These calculated values have been blurred a little, so none is exact.

Going by approximate r²SCAN (VASP, on a learned potential's structure, mesh ang: 45), the per-defect segregation energy for the Cu Σ13(510) GB + C_i (site 2) should be about -0.9 eV.
In the case of a pair made of Y at the Al position and a vacant Al site (Y(Al)–Va(Al)) in AlN (remark: Y_Al–v_Al can rearrange into a lower defect; v_Al can rearrange into a lower defect), the E_bind (energy cost of separating the pair) for Y(Al)⁰ + Va(Al)⁰ → (Y(Al)-Va(Al))⁰ from approximate DFT-HSE06 is 0.51 eV.
Using approximate DFT-r2SCAN, we find that the segregation energy relative to bulk silicon for an interstitial F atom at the Si0.75Ge0.25-on-Si(001) interface (0.84 x 10^14 cm^-2) (remark: the alloy is an ordered stand-in) is about -0.01 eV.
Density functional theory with approximate r²SCAN+rVV10 with HSE06 band edges puts the conduction band offset E_c(SnS) − E_c(PdSe2) for the 2D heterostructure SnS/PdSe2 at 0.60 eV.
For a system consisting of a pair made of Ge at the Zr position and Sr at the Zr position (Ge(Zr)–Sr(Zr)) in baddeleyite (O2Zr) (remark: the host may rearrange around Ge_Zr–Sr_Zr(0)), the approximate DFT-HSE06 metastable acceptor level (0/-1) below E_c is 3.40 eV.
System: a vacancy of F next to interstitial H in CaF2 (Fm-3m) (remark: the atom fills the vacancy); functional: approximate DFT-HSE06; metastable donor ionization energy (+1/0): 6.14 eV.
For the interface of KTaO3 with Ca0.5Sr0.5SnO3 (substrate: Sr0.5Ca0.5SnO3(001)) (remark: this method failed a lab check: barrier for electrons), we find the approximate dielectric-dependent hybrid + spin-orbit coupling conduction band offset E_c(Sr0.5Ca0.5SnO3) − E_c(KTaO3) to be 0.4 eV.
In the case of diffusion of the Zn(Ta)-Va(Ta) complex in bcc Ta, the Q (diffusion) from approximate DFT-r2SCAN is about 3.70 eV.
Based on approximate DFT-r2SCAN, the E_f^vac for Cr migration by the vacancy mechanism in Pt (Fm-3m, fcc, on Pt's site, paired with a vacancy of Pt) (remark: In r2SCAN the guest polarises the host, so that the supercell has 14 Bohr magnetons at the lowest form, and 8 at the saddle) is estimated at about 0.41 eV.
For a pair made of P at a substitutional site and Si at a substitutional site (P(C)–Si(C)) in diamond (C), the E_bind (energy cost of separating the pair) for neutral pair from neutral constituents expected from approximate DFT-HSE06 is -1.85 eV.
Evaluating the unrelaxed work of separation W_sep for 1L SnSe contacted by Ru (0001) (remark: the sheet didn't stay whole) with approximate r²SCAN+rVV10 gives 3.39 J/m2.
